Properties predicted by machine learning for known or invented materials (not calculations):

## U2PBr2 [R-3m]
ML-r2SCAN+D4 results
shear modulus μ: 14.5 GPa

## ordered In0.5Al0.5CrO3 [R-3]
ML-r2SCAN+U results
shear modulus μ: 105 GPa

## SrZr6Ti3Ge3Ir7 [P42/mnm]
ML-r²SCAN results
shear modulus μ: 69 GPa

## Cr5Ag3PtW3 [P-62m]
ML-r²SCAN results
shear modulus μ: 68 GPa